Surrogate-model predictions

surrogate DFT-HSE06 predicts that cobalt at an interstitial site paired with copper at an interstitial site in monoclinic HfO₂ (remark: shallow levels aren't counted) has a transition level ε(4+/5+) measured down from the CBM of 4.75 eV.